At the ML-r²SCAN with hybrid band edges level, an a-Lu0.9Zn0.1O1.45/4H-SiC stack (remark: a learned potential made the glass; this method failed a lab check) shows an electron barrier of -0.20 eV. According to ML-r²SCAN with hybrid band edges, an a-Zr0.6La0.4O1.8/GaN stack (remark: a learned potential made the glass; this method failed a lab check) has an electron barrier of 1.61 eV. At the ML-r²SCAN with hybrid band edges level, an a-Si0.8Y0.2O1.9/ML WSe2 stack (remark: a learned potential made the glass; this method failed a lab check) shows an electron barrier of 2.04 eV. At the ML-r²SCAN with hybrid band edges level, an a-Hf0.9Si0.1O2/GaN stack (remark: a learned potential made the glass; this method failed a lab check) shows an electron barrier of 2.10 eV. According to ML-r²SCAN with hybrid band edges, an a-La0.6Al0.4O1.5/SiGe3 stack (remark: a learned potential made the glass; this method failed a lab check) has an electron barrier of 2.66 eV. According to ML-r²SCAN with hybrid band edges, amorphous Ba0.5Si0.5O0.91N0.39 on 4H-SiC (remark: a learned potential made the glass; this method failed a lab check) has an electron barrier of 0.90 eV. At the ML-r²SCAN with hybrid band edges level, an a-Sc0.7In0.3O1.5/4H-SiC stack (remark: a learned potential made the glass; this method failed a lab check) shows an electron barrier of -0.57 eV. At the ML-r²SCAN with hybrid band edges level, an a-Ga0.9Y0.1O1.5/GaN stack (remark: a learned potential made the glass; this method failed a lab check) shows an electron barrier of 0.49 eV.